# ML estimates for real and hypothetical materials (not simulated directly)

Ba3 P3 Y1 (space group #14) / ML-r2SCAN+rVV10 shifted to the HSE06 gap / onset of direct absorption at 1 per μm: 2.14 eV